Surrogate-model predictions

ML-HSE06 gives W on Hf's site next to a vacancy of Hf in polar orthorhombic HfO2 a binding energy (positive if they attract) (W_Hf(+2) + v_Hf(-1) → W_Hf–v_Hf(+1)) of 0.82 eV. ML-predicted HSE06 predicts that a C atom occupying an O site next to an I_O substitution in rutile SnO2 has a fixed-charge binding energy (q = +7) of -1.24 eV. ML-estimated HSE06 gives the C_Ga-Y_Ga complex in wurtzite GaN a complex binding energy for total charge 0 of 0.75 eV. estimated HSE06 predicts that the oxygen vacancy paired with the oxygen vacancy in monoclinic ZrO2 has an energy lowering upon pairing, v_O(+1) + v_O(+2) → v_O–v_O(+3) of -0.24 eV.